| formula | space group | theory | ΔE$_{f}$ [eV/atom] |
|---|---|---|---|
| PbSiH3 | P-3 | ML-r2SCAN+rVV10 | 0.04 |
| YCr$_{15}$NiB$_{4}$Pt | #187 | ML-DFT-r2SCAN | -0.04 |
| MgZnTa$_{4}$O$_{12}$ | #65 | ML-DFT-HSE06 | -2.80 |
| Mg$_{3}$Si$_{2}$O$_{5}$F$_{4}$ | #157 | ML-r2SCAN+U+rVV10 | -3.33 |
| Ag$_{2}$BeThS$_{4}$ | #31 | ML-DFT-r2SCAN | -1.14 |
| Sr$_{3}$Al$_{2}$Bi$_{3}$W | #25 | ML-r2SCAN+rVV10 | -0.44 |
| YLu$_{3}$Zr$_{4}$Ga$_{4}$O$_{20}$ | #58 | ML-DFT-r2SCAN | -3.24 |
| CaB$_{2}$C$_{4}$ | #40 | ML-DFT-r2SCAN | -0.27 |